These calculated values have been blurred a little, so none is exact

- α-quartz SiO2, interstitial O directly beside Sn on the Si sublattice: approximate HSE06 equilibrium binding energy at the conduction band's bottom -0.57 eV
- monoclinic ZrO2, diffusing Mo interstitials, q = +2, unpaired electrons: 2: approximate r2SCAN (remark: In HSE06 the form with 0 unpaired electrons is 0.13 eV lower, and its own barrier is 3.35 eV) energy barrier for diffusion (excluding formation) (along [1 0 1]) 2.51 eV